Machine-learning estimates, not calculations

## α-aluminum oxide (space group No. 167), Y_{Al}–Ta_{Al} center
surrogate HSE06 results
binding energy (positive if they attract) (Ta_Al(+1) + Y_Al(0) → Ta_Al–Y_Al(+1)): 0.27 eV